Rough figures, taken from calculations and perturbed at random

{"compound": "alpha-quartz SiO2", "space_group": "P3221", "system": "Mg on Si's site next to interstitial Cu", "method": "approximate HSE06", "remark": "the host may rearrange around Mg_Si–Cu_i(-3); Mg_Si–Cu_i(-3) may not be converged; Mg_Si–Cu_i can rearrange into a lower defect", "(-1/-3) defect level above the top of the valence band [eV]": 7.6}
{"compound": "corundum (Al2O3)", "system": "pair made of a C dopant on an O site and a Si dopant on an Al site", "method": "approximate HSE06", "remark": "C_O–Si_Al(+5) has rearranged away from the named sites; C_O–Si_Al(+5) may not be converged; the host may rearrange around C_O–Si_Al(+5)", "(+5/+3) defect level above the top of the valence band [eV]": 0.87}